crystal & symmetry & method & estimated band gap [eV] \\
\hline
MgTiSb2O8 & P21 & ML-DD-r²SCANH with spin-orbit coupling & 4.70 \\
Au$_4$PaPu$_3$S$_8$ & No. 166 & ML-HSE06 & 0.18 \\